Estimated by a model fitted to DFT

1. 2H-WSe2, Sr_{W}–Fe_{i} center: ML-predicted HSE binding energy (positive if they attract) (Fermi level at the valence band's top) 0.67 eV